tetragonal S2CSc (I-42d, No. 122) / ML-r2SCAN / electronic contribution to the dielectric constant: 7.54
monoclinic Ag2Zn2SiO5 (P2/m, No. 10) / ML-r2SCAN / electronic contribution to the dielectric constant: 4.15